Estimates, from a fitted model

# ML-estimated average volume per atom [Å^3]
CuBa2NO2, 19.13
orthorhombic ZrH7CN3.23Na0.77F5 [No. 62], 10.22
Nb4W9Cl4O, 17.25
Zn2MgSe3, 23.7
AlCoLa3Se7, 25.2
ErV2BiS8, 22.0
SmK3Ru3As3O15, 14.64
BiBaBO4, 15.16
Si3Cr2H3Br2O3, 16.93
monoclinic Ni2V2SmBO10 [No. 11], 11.32
ZnCuTe0.7W0.3Cl2O3, 18.26
RhGe4Al, 17.21
FeSb2H8S4N4, 14.16
MgMn21F20, 13.28
RbSc6BI14, 35.0
RhYSi, 17.84